Values estimated by a neural network for possibly hypothetical materials.

compound & space group & functional & visible light transmittance of a 10 nm film [%] \\
\hline
Co₃Fe₃Ga₉Zn₆Y₂ & Fdd2, no. 43 & ML-r2SCAN & 19.5 \\
Co₁₂Ca₂Si₇ & P-6, no. 174 & ML-r2SCAN & 25.4 \\
Ba15La42Sn8Pd8Pt & C2/m & ML-r2SCAN & 31.2 \\
As₃Cu₂ & R-3m, no. 166 & ML-r2SCAN+rVV10 & 25.4 \\
Pt₂NiMo & Pmmn, no. 59 & ML-r2SCAN & 7.80 \\
Hf4VGa3 & P4/mmm & ML-r2SCAN & 18.7 \\
Ag₃Ga & Cmcm, no. 63 & ML-r2SCAN & 26.1 \\
Al₃CuPt₄ & P4/mmm, no. 123 & ML-r2SCAN & 31.0 \\
AlHfSc & I4mm, no. 107 & ML-r2SCAN & 22.4 \\
PdMn₂Te₆ & P-31m, no. 162 & ML-r2SCAN+rVV10 & 25.7 \\
Sn₄Ni₂Zn₃ & C2/m, no. 12 & ML-r2SCAN & 17.4 \\
In₄Zn₁₃Al₃Mn₈Th₂ & P-42m, no. 111 & ML-r2SCAN & 19.8 \\
InAuGe & P4₂/mmc, no. 131 & ML-r2SCAN & 15.0 \\
Ti2MnRh2CuS2 & P-4m2 & ML-r2SCAN & 21.3 \\
In2GaCu3Ni3 & I4mm & ML-r2SCAN & 32.2 \\
GaAg₅Ca₂ & Cmcm, no. 63 & ML-r2SCAN & 36.2 \\
B₂YScO & P4/mmm, no. 123 & ML-r2SCAN+rVV10 & 41.7 \\
Nb₄Be₄Zr₇La & Cmcm, no. 63 & ML-r2SCAN & 21.1 \\
SnGa₁₉TiY₆Sr₃ & C2/m, no. 12 & ML-r2SCAN & 19.3 \\
Sc₅Ga₄B₆Pt₄Rh₁₂ & P4/mmm, no. 123 & ML-r2SCAN & 21.0 \\
LaCo4Pt8 & I4/mmm & ML-r2SCAN & 18.5 \\
Al₅ZnSc₃ & P-62m, no. 189 & ML-r2SCAN & 20.5 \\
YMg3Pd12 & P4/mmm & ML-r2SCAN & 23.1 \\
Zr2IrAu & I-43m & ML-r2SCAN & 32.8 \\